Surrogate-model predictions

[ML-predicted r2SCAN+rVV10] cubic LaS(100) on a hexagonal MoP(10-11) substrate: work of interfacial separation = 2.45 J m⁻²
[ML-predicted r2SCAN+rVV10] monoclinic NbAs2(20-1) on a hexagonal WN(0001) substrate: work of interfacial separation = 3.76 J m⁻²